Predictions of a model fitted to DFT for materials that may not exist (not calculations)

ML-DFT (r2SCAN) run on ZrGaZn₁₁ (space group C2/m) finished: plasmonic quality factor −ε_1/ε_2 at 633 nm = 0.0